These calculated values have been blurred a little, so none is exact.

When crystalline TiC on amorphous HfO2 (remark: a learned potential made the glass) is treated with approximate r²SCAN, the work of adhesion Wad for rigid separation is about 1.7 J/m2.
Estimated work of adhesion W_adh for rigid separation for single-layer PtTe₂ contacted by RhTe₂ (approximate r2SCAN+rVV10): about 0.4 J/m2.
The value we adopt for the approximate r2SCAN+rVV10 work of adhesion W_adh for rigid separation of single-layer WSi₂N₄ contacted by Pd(110) is 0.98 J/m2.
Turning to amorphous ZrO₂ covered by V₃Nb (remark: a learned potential made the glass), the approximate r²SCAN work of adhesion Wad for rigid separation amounts to about 4.10 J/m2.
Within the approximate r²SCAN approximation, the work of adhesion Wad for rigid separation for amorphous HfO₂ covered by largely disordered Au₃Lu, with 4.5 interfacial O atoms per nm² (remark: a learned potential made the glass) takes the value 4.31 J/m2.
Density functional theory with approximate r²SCAN puts the work of adhesion Wad for rigid separation for amorphous ZrO₂ covered by crystalline HfRe, with 7 interfacial O atoms per nm² (remark: a learned potential made the glass) at 4.6 J/m2.
This section concerns monolayer MoSi2N4 on Zn(10-10), whose work of adhesion W_adh for rigid separation in approximate r2SCAN+rVV10 is 0.0 J/m2.
The work of adhesion Wad for rigid separation obtained with approximate r²SCAN for amorphous HfSiO₄ covered by Nb₃Pt (remark: a learned potential made the glass) is 1.92 J/m2.
The approximate r²SCAN value of the work of adhesion Wad for rigid separation for amorphous HfO₂ covered by crystalline IrPt, with 7 interfacial O atoms per nm² (remark: a learned potential made the glass) is 1.79 J/m2.
In the approximate r2SCAN+rVV10 description of single-layer BiOBr contacted by Al(100), the work of adhesion W_adh for rigid separation is about 0.12 J/m2.
For a system consisting of IrPt on amorphous SiO2 (remark: a learned potential made the glass), the approximate r²SCAN work of adhesion Wad for rigid separation is about 0.27 J/m2.
For amorphous HfO₂ covered by Ag₃W (remark: a learned potential made the glass), approximate r²SCAN gives the work of adhesion Wad for rigid separation as about 0.9 J/m2.
